Surrogate-model predictions

compound  theory  remark  work of separation [J/m²]
MgSiAs₂(001) covered by Au(110)  estimated r²SCAN+rVV10  this method failed a lab check: work of separation  2
Ru(101̄1) covered by Pt₃Si(110)  estimated r²SCAN+rVV10  -  4.6